Machine-learning estimates, not calculations

crystal, theory, remark, result
Pm-3m ThRh3(100) on Fm-3m Co(110), surrogate r2SCAN+rVV10, -, work of interfacial separation 4.24 J/m^2
B2 LiTl(110)/cubic Rb2O(111) junction, surrogate r2SCAN+rVV10, this method failed a lab check: work of separation, work of interfacial separation 0.33 J/m^2
rhombohedral LaAlO3(10-14)/cubic CuI(110) junction, surrogate r2SCAN+rVV10, -, work of interfacial separation 0.61 J/m^2
tetragonal TiSb2(110)/cubic BaO(100) junction, surrogate r2SCAN+rVV10, this method failed a lab check: work of separation, work of interfacial separation 0.62 J/m^2
cubic RuS2(100)/orthorhombic Bi2MoO6(100) junction, surrogate r2SCAN+rVV10, -, work of interfacial separation 0.81 J/m^2
hexagonal Hf5Si3(0001)/hexagonal Sc5Ge3(0001) junction, surrogate r2SCAN+rVV10, -, work of interfacial separation 3.8 J/m^2
cubic TiIr3(100)/hexagonal BeO(10-10) junction, surrogate r2SCAN+rVV10, this method failed a lab check: work of separation, work of interfacial separation 1.63 J/m^2
TiSi2(010) [Cmcm]/cubic LaCd(100) junction, surrogate r2SCAN+rVV10, -, work of interfacial separation 2.83 J/m^2
Fm-3m InTe(100) on P42/m PdS(110), surrogate r2SCAN+rVV10, this method failed a lab check: work of separation, work of interfacial separation 0.76 J/m^2
Fm-3m GdSb(100) on C2/m TiO(20-1), surrogate r2SCAN+rVV10, -, work of interfacial separation 1.67 J/m^2
tetragonal ZrSiSe(001)/tetragonal MoB(001) junction, surrogate r2SCAN+rVV10, -, work of interfacial separation 0.71 J/m^2
cubic ScS(100)/HfO2(001) [Pbca] junction, surrogate r2SCAN+rVV10, this method failed a lab check: work of separation, work of interfacial separation 1.67 J/m^2
cubic CaO(100)/cubic RuSi(100) junction, surrogate r2SCAN+rVV10, -, work of interfacial separation 1.49 J/m^2
P-31m Ta2N(0001) on R-3c Ti2O3(0001), surrogate r2SCAN+rVV10, -, work of interfacial separation 3.37 J/m^2
inverse perovskite Ti3InN(110)/tetragonal CoPt(001) junction, surrogate r2SCAN+rVV10, -, work of interfacial separation 5.08 J/m^2
CaF2-type NiSi2(111)/antifluorite Ir2P(111) junction, surrogate r2SCAN+rVV10, -, work of interfacial separation 3.6 J/m^2
hexagonal Zn(10-10)/orthorhombic PbCl2(001) junction, surrogate r2SCAN+rVV10, this method failed a lab check: work of separation, work of interfacial separation 0.43 J/m^2
B1 ThSe(100)/cubic ZnS(100) junction, surrogate r2SCAN+rVV10, this method failed a lab check: work of separation, work of interfacial separation 1.05 J/m^2
hexagonal WN(10-10)/rhombohedral In6WO12(11-20) junction, surrogate r2SCAN+rVV10, this method failed a lab check: work of separation, work of interfacial separation 1.15 J/m^2
Mn5Si3-type Ti5Si3(10-10)/tetragonal Pd4S(001) junction, surrogate r2SCAN+rVV10, -, work of interfacial separation 4.75 J/m^2
Pnnm PtGe2(010) on F-43m CdTe(110), surrogate r2SCAN+rVV10, this method failed a lab check: work of separation, work of interfacial separation 0.68 J/m^2
Nowotny–Juza LiZnP(110)/M'-type GdTaO4(001) junction, surrogate r2SCAN+rVV10, -, work of interfacial separation 0.89 J/m^2
Zr(0001) coating on Li3PO4(010), surrogate r2SCAN+rVV10, this method failed a lab check: a work of adhesion's change between two substrates, work of separation (WoS) 0.95 J/m^2
L12 TmIn3(110)/cubic MgSe(100) junction, surrogate r2SCAN+rVV10, this method failed a lab check: work of separation, work of interfacial separation 0.81 J/m^2